Machine-learning estimates for real and hypothetical materials (not first-principles results)

We ran ML-r2SCAN+rVV10 on tetragonal Cs4CuO2RbSe [P4/mmm] and found that its average electron effective mass is 0.6 m_e.